This document contains no calculations or measurements, only machine-learned estimates of what each named method would give. Some random noise has been added.

Using estimated r2SCAN, we find that the segregation energy (negative when the best interface site is more stable than a site inside the semiconductor) for the Sb/Ge(001) heterointerface hosting an interstitial Sc atom (remark: an idealized interface) is -2.2 eV.
According to estimated HSE06, the binding energy (separated minus paired, all defects neutral) for a pair of adjacent defects in hafnon, HfSiO4 comprising the O monovacancy and a single Hf interstitial equals 2.81 eV.
Our estimated r2SCAN+rVV10 estimate of the relaxed separation work for an interface holding a sheet density of 8.0e14 B atoms per cm² between Cu(111) and B-ended aluminium diboride-type NbB2(0001) (remark: this method has passed no lab check, and failed one on pairs that react) is about 2.5 J/m2.
The estimated HSE06 result for the pair binding strength (energy by which the neutral pair lies below its separate neutral constituents) of the Ta interstitial adjacent to one H atom in an interstitial position in GaAs is 1.9 eV.
This section concerns S substituting for Si at the interface between Ca and Si(110) (remark: an idealized interface), whose interfacial dopant segregation energy in estimated r2SCAN is about -2.72 eV.
When the Ge-on-Si substitution at the interface between GdSi2 and Si(110) (remark: an idealized interface) is treated with estimated r2SCAN, the best-site segregation energy (interface minus semiconductor interior) is about -0.4 eV.
The estimated HSE06 result for the binding energy (drop in energy from two distant neutral defects to one neutral pair) of the nearest-neighbour pair of substitutional B on the Ge site and vanadium on the Ge sublattice in SiGe, ordered as zinc blende (the real alloy is random) is 0.7 eV.
Question: For zircon-type YVO4(100) covered first with F at a coverage of 2/3 ML and then with CuPd(110) (remark: this method failed a lab check: a work of adhesion's change between two substrates), what is the work of adhesion (energy per area to part the interface into relaxed surfaces, leaving the impurity where the energy is lower) in estimated r2SCAN+rVV10? Answer: 0.8 J/m2.
For the segregation energy (dopant energy at the best interface site minus that inside the semiconductor) of a substitutional Al atom at the plane of contact between Y3Si5 and SiGe(110) (remark: an idealized interface), estimated r2SCAN yields -0.3 eV.
Using estimated HSE06, we find that the defect binding energy (pair and separate parts all uncharged, positive means bound) for the nearest-neighbour pair of N substituting for Ge and a single Ru interstitial in SiGe (F-43m) is 2.1 eV.
We consider a defect pair in Si2N2O with an extra Ru atom between lattice sites next to one Zn atom in place of a host Si atom, for which the estimated HSE06 pair binding strength (energy by which the neutral pair lies below its separate neutral constituents) is about 5.74 eV.
At the estimated r2SCAN level, the relaxed interfacial work of separation for a layer of Ag(111) on a substrate of YF3(001) (β-YF3 structure) with 1.1e15 atoms/cm² of Cl sandwiched between them (remark: not checked against measurements) is 0.2 J/m².
The relaxed separation energy per unit area that estimated r2SCAN+rVV10 assigns to Pt(001) on Hf-ended SrHfO3(010) (orthorhombic perovskite structure) with 10.5 atoms/nm² of H between them (remark: this method failed a lab check: a work of adhesion's change between two substrates) is 1.1 J/m2.
